* Pt(001) on RuO2(101) (rutile structure): ML-r2SCAN+rVV10 (remark: this method failed a lab check) contact angle (CA) 95 deg